# Output of a DFT surrogate for known or invented materials

When a H interstitial (H_i) in RuNbSb [F-43m] (growth conditions most conducive to defect formation) is calculated with ML-r2SCAN with HSE06 band edges (remark: further charges may be stable), the E_f(q = -1, EF = E_VBM) is 3.24 eV.

When Ta3Ti2CuO12 [Cmmm] is calculated with ML-r²SCAN, the average volume per atom is 11.6 A^3/atom.

We ran ML-r2SCAN+rVV10 and r2SCAN on ZrK2SrS4 [I222] and found that its m*_pol (electron) is 2.59 mₑ.

When HfMgS3 [Cmc21] is calculated with ML-r2SCAN+rVV10, the hole effective mass along the c axis is 0.75 mₑ.